{"compound": "tetragonal BaRuSnP", "space_group": "P-4m2", "method": "ML-r2SCAN meta-GGA", "daylight through a 10 nm film [%]": 40.0}
{"compound": "CaMn2O3", "space_group": "Cmcm", "method": "ML-r2SCAN meta-GGA", "mean phonon frequency [cm-1]": 284}
{"compound": "orthorhombic zirconium nitride fluoride", "space_group": "Pmmn", "method": "ML-r²SCAN+rVV10", "elastic constant (C11) [GPa]": 312}
{"compound": "monoclinic La2NiS4", "space_group": "P21/m", "method": "ML-r2SCAN meta-GGA", "hole density of states mass [m_e]": 1.84}